Estimates from a network trained on simulations for known or invented materials (not simulated directly)

Pd4As3Se5 [R3, rhombohedral] was studied in ML-r2SCAN, where its ħω_p equals 2.8 eV.